Estimates from a network trained on simulations for possibly hypothetical materials

We ran ML-r2SCAN on (TeO2)0.83(SnO2)0.17 glass (remark: a learned potential made the glass) and found that its low-frequency dielectric constant is 20.1.
When amorphous Sb33Si20Te26Se21 is calculated with ML-r2SCAN (remark: a learned potential made the glass), the low-frequency dielectric constant is 18.9.
We ran ML-r2SCAN on Ge32Te33Se13S22 glass (remark: a learned potential made the glass) and found that its low-frequency dielectric constant is 14.1.
When Si₂₁.₄B₁₀.₇Al₃.₆O₆₄.₃ glass is calculated with ML-r2SCAN (remark: a learned potential made the glass), the low-frequency dielectric constant is 3.85.
When Si0.73B0.27O1.073N0.528 glass is calculated with ML-r2SCAN (remark: a learned potential made the glass), the low-frequency dielectric constant is 4.78.
We ran ML-r2SCAN on (ZnO)0.81(La2O3)0.19 glass (remark: a learned potential made the glass) and found that its low-frequency dielectric constant is 17.6.
We ran ML-r2SCAN on Hf0.51Al0.49O1.108N0.431 glass (remark: a learned potential made the glass) and found that its low-frequency dielectric constant is 16.0.
When Hf0.87Y0.13O1.456N0.32 glass is calculated with ML-r2SCAN (remark: a learned potential made the glass), the low-frequency dielectric constant is 21.2.
We ran ML-r2SCAN on Si48N20H32 glass (at.%, 2.329 g/cc) (remark: a learned potential made the glass) and found that its low-frequency dielectric constant is 10.4.
We ran ML-r2SCAN on amorphous Sn53Al29In18 oxide (remark: a learned potential made the glass) and found that its low-frequency dielectric constant is 13.4.
We ran ML-r2SCAN on Al0.42Si0.34Hf0.24O0.716N0.716 glass (remark: a learned potential made the glass) and found that its low-frequency dielectric constant is 11.7.
We ran ML-r2SCAN on (HfO2)0.939(TiO2)0.051(In2O3)0.01 glass (remark: a learned potential made the glass) and found that its low-frequency dielectric constant is 19.5.